ML estimates for known or invented materials:

ML-r2SCAN+U+rVV10 gives CuOPmSe [P4/nmm, No. 129] a hole mass of 0.85 m_e.
ML-r2SCAN+rVV10 gives Rb2KBa2Cl7 [I4/mmm] a hole mass of 4.4 m_e.
ML-r2SCAN+rVV10 gives C$_6$H$_{10}$V$_4$O [P-1, No. 2] a hole mass of 14.6 m_e.
ML-r2SCAN+rVV10 predicts that Bi$_2$Ni$_2$S$_5$ [P-3, No. 147] has a hole mass of 1.10 m_e.
ML-r2SCAN+rVV10 gives K$_4$SnTe$_4$ [P4$_2$/nmc, No. 137] a hole mass of 2.09 m_e.
ML-r2SCAN+U gives CsEuO$_8$S$_2$ [C2/m, No. 12] a hole mass of 9.8 m_e.
ML-r2SCAN+U gives As$_2$CoK$_2$O$_7$ [R3m, No. 160] a hole mass of 11.2 m_e.
ML-r2SCAN meta-GGA predicts that IrNa$_6$S$_6$Tl [Cm, No. 8] has a hole mass of 4.0 m_e.